Estimates, from a fitted model

For each compound: ML-estimated electron effective mass [m₀]; ML-estimated thermal conductivity [W/mK]
titanium(I) bromide (C2/m) is 2.44 3.2
CsSe is 0.81 0.69
Pbca PdSe₁.₈₉Te₀.₁₁ is 0.404 7.1
I-42d Cd₀.₉Sr₀.₁GeAs₂ is 0.0433 2.9
Cu₁.₀₅Pd₀.₁In₁.₇Mn₀.₁₅O₄ is 3.14 4.3
AsH₃ is 0.64 5.4
LiSb₃Zn₄ is 0.216 2.3
TbZnGeN3 is 0.315 4.8
Ti0.0135Cd1.45In1.1Sn0.4365O4 is 0.199 3.7
YbBr₂.₄Cl₀.₆ is 10.9 1.0
indium thiobromide is 0.381 1.8
K₂Pd₃S₄ is 1.04 2.2
Zn₁.₈Be₁.₂N₂ is 0.265 9
Ca₁.₁₃₈₅Ba₀.₀₁₁₅In₁.₇Sn₀.₁₅O₄ is 0.319 2.9